These calculated values have been blurred a little, so none is exact

## 4H-SiC (space group P63mc), C_i-O_i pair
approximate HSE06 results
binding energy (positive if they attract) (between neutral defects): 2.63 eV

## monoclinic HfO2, Sc_Hf substitution beside Nb substituting for Hf
approximate HSE06 results
binding energy evaluated at mid-gap: 0.3 eV

## monoclinic ZrO2, Ge_Zr-Mg_Zr complex
approximate HSE06 results
Fermi-level-dependent binding energy at mid-gap: 0.09 eV

## bixbyite In2O3 (space group Ia-3), vacancy left by a missing In atom and a single F interstitial side by side
approximate HSE06 results
remark: v_In–F_i(0) can rearrange into a lower defect; the host may rearrange around v_In–F_i(0); v_In–F_i can rearrange into a lower defect; v_In(+2) can rearrange into a lower defect; the host may rearrange around v_In(+2); F_i(+1) can rearrange into a lower defect; F_i can rearrange into a lower defect
binding energy evaluated at the host's own trapped hole's level: -0.25 eV

## Si-I, Pd_Si-H_i complex
approximate HSE06 results
binding energy evaluated at the valence band's top: 1.19 eV

## quartz (SiO2) (space group P3221), P substituting for Si with the Mg-on-Si substitution as its nearest neighbour
approximate HSE06 results
remark: the host may rearrange around Mg_Si–P_Si(+2); the host may rearrange around Mg_Si(+1); a lower state of Mg_Si(+1) may be missing
binding energy (positive if they attract) (Mg_Si(+1) + P_Si(+1) → Mg_Si–P_Si(+2)): 0.06 eV

## wurtzite GaN (space group P63mc), nearest-neighbour pair of F at an interstitial site and In on the Ga sublattice
approximate HSE06 results
remark: In_Ga–F_i(+1) is lower with its parts further apart; In_Ga–F_i can rearrange into a lower defect; the host may rearrange around In_Ga–F_i(+1); F_i can rearrange into a lower defect
reaction energy gain for In_Ga(0) + F_i(+1) → In_Ga–F_i(+1): 0.14 eV

## wurtzite AlN, Y on Al's site next to Zr on Al's site
approximate HSE06 results
binding energy of the 0 complex: 0.27 eV

## β-Si3N4 (space group P63/m), substitutional Hf on the Si site in the first coordination shell of the C-on-N substitution
approximate HSE06 results
binding energy at E_F = the valence band's top: -0.55 eV

## Hf0.5Zr0.5O2 in hafnia's polar orthorhombic form, with Hf and Zr in alternate (001) planes, Ti replacing a Hf atom beside a Sc atom occupying a Hf site
approximate HSE06 results
remark: the host may rearrange around Sc_Hf–Ti_Hf(+1)
binding energy (positive if they attract) (Sc_Hf(0) + Ti_Hf(+1) → Sc_Hf–Ti_Hf(+1)): 0.19 eV

## sapphire (Al2O3), substitutional Zn on the Al site with the Al monovacancy as its nearest neighbour
approximate HSE06 results
remark: Zn_Al–v_Al(-4) may not be converged; Zn_Al–v_Al can rearrange into a lower defect; v_Al can rearrange into a lower defect
binding energy associated with Zn_Al(-1) + v_Al(-3) → Zn_Al–v_Al(-4): -1.15 eV

## zinc-blende CdTe (space group F-43m), Cl on Te's site next to a vacancy of Te
approximate HSE06 results
remark: the host may rearrange around Cl_Te–v_Te(+1)
binding energy (positive if they attract) (Cl_Te(+1) + v_Te(0) → Cl_Te–v_Te(+1)): 1.12 eV

## β-Ga2O3, Ca on the Ga site next to N replacing an O atom
approximate HSE06 results
remark: Ca_Ga–N_O(+1) has rearranged away from the named sites; the host may rearrange around Ca_Ga–N_O(+1)
fixed-charge binding energy for Ca_Ga(-1) + N_O(+2) → Ca_Ga–N_O(+1): 1.28 eV